Ti7SiB4Au3 (Pmm2) by ML-r2SCAN meta-GGA -> shear elastic modulus 95 GPa
a-HfO<sub>2</sub>–Mo<sub>3</sub>Fe interface by ML-r2SCAN meta-GGA (remark: a learned potential made the glass) -> work of separation W<sub>sep</sub> without relaxation 2.8 J/m²